Learned estimates of DFT results (not simulated directly):

CeCa6O8 (space group Cmmm) / ML-HSE / estimated band gap Eg: 4.48 eV
amorphous Mg62Si38 oxynitride with 39% N / ML-HSE (remark: a learned potential made the glass) / estimated band gap Eg including band-tail states: 3.78 eV
Mg5B3N6 (space group Im-3m) / ML-r²SCAN / estimated band gap Eg: 0.00 eV
Mo4Sc3YN12 (space group F222), neutral N vacancy, N-rich / ML-r²SCAN / formation energy: 0.81 eV
melt-quenched amorphous Ga0.31As0.31Te0.38 / ML-r²SCAN (remark: a learned potential made the glass) / εs: 17.2
(4-3-11) SnGa2SrO6 surface (space group R-3) / ML-r²SCAN / ionization energy: 6.25 eV
R-3m PtCoO2(0001) grown on P63/mmc MoTe2(0001) / ML-r2SCAN+rVV10 (remark: this method failed a lab check) / work of separation: 2.23 J m-2
Mo3CoK2Br13 (space group P21/m) / ML-r2SCAN+U+rVV10 / estimated band gap Eg: 1.59 eV
(0 1 0) AlYBa2S5 surface (space group Cmc21), from the bulk band edges / ML-HSE / ionization energy: 6.88 eV
Zn2PdSr2P3 (space group P63/mmc) / ML-r²SCAN / ωp: 2.99 eV
Os3Co (space group P-62m) / ML-r2SCAN, quasi-harmonic to first order / r2SCAN-calculated average linear thermal expansivity at T = 300 K: 6.4 ppm/K
MgSe0.1875S0.8125–In0.625Ga0.375As0.625Sb0.375 heterointerface, coherently strained to (001)-oriented GaAs / ML-HSE06 + spin-orbit coupling (remark: this method failed a lab check) / VBO (first layer − the second layer): -2.49 eV
Ga5Zn5Mo4 (space group C222) / ML-r²SCAN / K0: 153 GPa
AsTe (space group P-3m1), As migration by the vacancy mechanism, path: the easiest / ML-r2SCAN+rVV10 on a learned potential's paths / barrier height for migration: 1.37 eV
CaNa6KCl9 (space group Pmc21) / an ML model of a calculation of effective masses (r2SCAN on HSE06's structure, without spin-orbit coupling) / ⟨mh*⟩: 4.3 m_0
Ga0.1875In0.8125As–Al0.125Ga0.875As0.625Sb0.375 heterointerface, coherently strained to (001)-oriented GaSb / ML-HSE06 + spin-orbit coupling (remark: this method failed a lab check) / CBO (second layer − the first layer): 0.46 eV